# ML estimates

ML-r²SCAN+rVV10 run on ScMgRbTe3 [P2_1/m, monoclinic] finished: formation energy = -1.31 eV atom⁻¹
ML-HSEsol run on Sn4ZnBe3As4P4 [P1, triclinic] finished: formation energy = -0.26 eV atom⁻¹
ML-r2SCAN run on Ga5ZnPt6 [P-62m, hexagonal] finished: formation energy = -0.67 eV atom⁻¹
ML-r2SCAN run on Sn15ZrS32 [R-3m, rhombohedral] finished: formation energy = -0.56 eV atom⁻¹
ML-r2SCAN run on Ga6Co5Mn [Immm, orthorhombic] finished: formation energy = -0.17 eV atom⁻¹
ML-r2SCAN run on HfPt5P [P4/mmm] finished: formation energy = -0.82 eV atom⁻¹
ML-r2SCAN run on Zn4Au3RhBa2 [P-4m2, tetragonal] finished: formation energy = -0.50 eV atom⁻¹
ML-r2SCAN run on Ca2Au4ZnIn3 [P-4m2] finished: formation energy = -0.53 eV atom⁻¹
ML-r2SCAN run on Co12Ca2As7 [P-3, trigonal] finished: formation energy = -0.29 eV atom⁻¹
ML-r2SCAN run on CaTl2Zn2GeHPd7 [Pmc2_1, orthorhombic] finished: formation energy = -0.44 eV atom⁻¹
ML-r²SCAN+rVV10 run on SnMgGe2S4 [P-4m2, tetragonal] finished: formation energy = -0.60 eV atom⁻¹
ML-r2SCAN run on TaZnCaN3 [P2_1/m, monoclinic] finished: formation energy = -1.06 eV atom⁻¹
ML-r²SCAN+rVV10 run on TlY3RbAsSe8 [Cm, monoclinic] finished: formation energy = -1.44 eV atom⁻¹
ML-r2SCAN run on Co4Fe6MnTi10Hf [F-43m, cubic] finished: formation energy = -0.23 eV atom⁻¹
ML-r2SCAN run on W2Mo8Ta3Sc7 [P3m1, trigonal] finished: formation energy = -0.01 eV atom⁻¹
ML-r2SCAN run on Mg3Ga3Sn [P63/m] finished: formation energy = -0.03 eV atom⁻¹
ML-r2SCAN run on Hf2ThZrC3 [R-3m] finished: formation energy = -0.79 eV atom⁻¹
ML-r²SCAN+rVV10 run on Ag2PSbS4 [P2/m, monoclinic] finished: formation energy = -0.10 eV atom⁻¹
ML-r2SCAN run on Al9Pt4Y11 [Cmmm, orthorhombic] finished: formation energy = -0.79 eV atom⁻¹
ML-r2SCAN run on BiZr2 [Pnma, orthorhombic] finished: formation energy = -0.39 eV atom⁻¹
ML-r2SCAN run on CuAt2 [P21/c] finished: formation energy = -0.09 eV atom⁻¹
ML-r²SCAN+rVV10 run on ordered Ba0.5Ca0.5Al2Si2O8 [P-3, trigonal] finished: formation energy = -3.30 eV atom⁻¹
ML-r2SCAN run on BaSrCaH4F2 [I4mm] finished: formation energy = -1.79 eV atom⁻¹
ML-r2SCAN run on La3Sc9Al2 [Immm] finished: formation energy = -0.07 eV atom⁻¹